Approximate values: calculated results with some random noise added.

Question: For the carbon–lithium complex (CN–LiGa) in wurtzite GaN (remark: C_N–Li_Ga(+3) can rearrange into a lower defect; C_N–Li_Ga can rearrange into a lower defect), what is the metastable (+3/+2) defect level below the bottom of the conduction band in approximate HSE06 hybrid DFT? Answer: 1.2 eV.
The approximate HSE06 hybrid DFT result for the metastable (+1/0) defect level below the bottom of the conduction band of As on Ge's site next to F on O's site in rutile GeO2 (P42/mnm) is about 0.88 eV.
Evaluating the metastable (+3/+2) defect level below the bottom of the conduction band for C on O's site next to Ga on Hf's site in HfZrO4 (Pc, an ordered alloy) with approximate HSE06 hybrid DFT gives about 2.99 eV.
The metastable (+1/0) defect level below the bottom of the conduction band for the chlorine–magnesium complex (ClO–MgAl) in α-Al<sub>2</sub>O<sub>3</sub> (#167), according to approximate HSE06 hybrid DFT, is 7.4 eV.
If approximate HSE06 hybrid DFT is used for a carbon dopant on an oxygen site (CO) in ZrHfO<sub>4</sub> (#7, compositionally ordered alloy), the resulting metastable (+2/+1) defect level below the bottom of the conduction band is 2.9 eV.
For the metastable (−1/−2) defect level below the bottom of the conduction band of interstitial O in HfO2 (Pca21), approximate HSE06 hybrid DFT yields 3.96 eV.
For the lanthanum–tin complex (LaHf–SnHf) in monoclinic HfO<sub>2</sub> (#14), the metastable (−2/−3) defect level below the bottom of the conduction band at the approximate HSE06 hybrid DFT level of theory is 1.9 eV.
The approximate HSE06 hybrid DFT number for the metastable (+1/0) defect level below the bottom of the conduction band of Si on Al's site next to Si on Al's site in α-Al2O3 (R-3c) is 1.9 eV.
For the metastable (−3/−4) defect level below the bottom of the conduction band of the magnesium–tantalum complex (MgHf–TaHf) in polar orthorhombic HfO<sub>2</sub> (#29), approximate HSE06 hybrid DFT yields 0.63 eV.
With the approximate HSE06 hybrid DFT functional, the metastable (+1/0) defect level below the bottom of the conduction band for the nitrogen–yttrium complex (NO–YTi) in anatase TiO<sub>2</sub> (#141) works out to 1.2 eV.
Based on approximate HSE06 hybrid DFT, the metastable (0/−1) defect level below the bottom of the conduction band for Ge on Al's site next to Ti on Al's site in alpha-Al2O3 (R-3c) is estimated at about 2.87 eV.
Turning to Hf on In's site next to interstitial O in InGaZnO4 (P2/m, an ordered alloy), the approximate HSE06 hybrid DFT metastable (0/−1) defect level below the bottom of the conduction band amounts to 0.6 eV.
